Surrogate-model predictions

## anatase TiO2, Br–H defect pair (Br_{O}–H_{i})
ML-HSE06 hybrid DFT results
remark: shallow levels aren't counted
transition level above valence band (+4/+2): 0.96 eV

## wurtzite ZnO (P6₃mc, hexagonal), hydrogen in an interstitial position next to a substitutional boron impurity at the zinc site
ML-predicted HSE06 hybrid DFT results
remark: shallow levels aren't counted
transition level below conduction band (+2/0): 0.01 eV